Machine-learning estimates, not calculations

When an extra Be atom between lattice sites adjacent to substitutional C on the O site in wurtzite ZnO (P63mc) is calculated with ML-estimated HSE06, the reaction energy gain for C_O(-1) + Be_i(+2) + e⁻ → C_O–Be_i(0) is 2.01 eV.
We ran ML-HSE06 on Si on Ga's site next to a vacancy of Ga in α-GaN and found that its reaction energy gain for Si_Ga(+1) + v_Ga(-1) → Si_Ga–v_Ga(0) is 0.89 eV.
When a complex of a F_i interstitial and an O_i interstitial in α-Al2O3 is calculated with ML-HSE06, the binding energy in the neutral charge state is 0.76 eV.
When the Mn interstitial adjacent to substitutional Ca on the Al site in wurtzite AlN (P63mc) is calculated with ML-predicted HSE06 (remark: shallow levels aren't counted), the thermodynamic +1/0 level above the valence band is 2.68 eV.
When the nearest-neighbour configuration of the Cu_i defect and substitutional Ga on the Ti site in anatase TiO2 is calculated with surrogate HSE06, the E_B (neutral) is 3.25 eV.
When the Ga_Si-Nb_Si pair in 4H-SiC (P63mc) is calculated with ML-estimated HSE06, the energy gain upon Ga_Si(-1) + Nb_Si(0) → Ga_Si–Nb_Si(-1) is 0.14 eV.
When copper replacing a gallium atom paired with substitutional phosphorus on the arsenic sublattice in zinc-blende GaAs (F-43m) is calculated with ML-predicted HSE06 (remark: shallow levels aren't counted), the position of the -1/-2 level above the VBM is 0.58 eV.
We ran surrogate HSE06 on Lu at a Hf site beside an Al atom occupying a Hf site in baddeleyite-type HfO2 (remark: shallow levels aren't counted) and found that its 0/-2 level relative to the VBM is 1.43 eV.
We ran estimated r2SCAN on interstitial Hf atoms carrying total charge +2 in Si (diamond-cubic) and found that its activation energy for migration is 2.02 eV.
We ran ML-HSE06 on W on Zr's site next to interstitial C in monoclinic ZrO2 (remark: shallow levels aren't counted) and found that its distance of the -3/-4 level below the conduction band is 0.04 eV.
We ran estimated HSE06 on the Sn_Si-Sn_Si complex in α-quartz SiO2 (remark: shallow levels aren't counted) and found that its transition level below conduction band (+1/0) is 7.72 eV.